Predictions of a model fitted to DFT for real and hypothetical materials (not calculations)

Crystal, Symmetry, System, Functional, Ionization energy [eV]
NiO, "I-4m2, No. 119", (112) surface, ML-r²SCAN+U, 5.33